1. C15H12N4O (P-1, no. 2): ML-r²SCAN+rVV10 effective mass of electrons 6.5 m_0
2. Dy2CF2 (R-3m, no. 166): ML-r²SCAN+rVV10 effective mass of electrons 0.53 m_0
3. Li2SbAsO6 (C2, no. 5): ML-r²SCAN, without spin-orbit coupling, over all directions effective mass of electrons 0.52 m_0
4. Rb14SnSe7I16Br28 (I4/m, no. 87): ML-r²SCAN+rVV10 effective mass of electrons 0.66 m_0
5. Ge12H18O2S (P-1, no. 2): ML-r²SCAN+rVV10 effective mass of electrons 1.24 m_0
6. CaTiNb2HgO9 (C2, no. 5): ML-r2SCAN effective mass of electrons 1.41 m_0
7. ZrBPdRhF14 (P-3, no. 147): ML-r²SCAN+rVV10 effective mass of electrons 10.5 m_0
8. germanium monosulfide (GeS) (P42/mmc, no. 131): ML-r2SCAN effective mass of electrons 0.247 m_0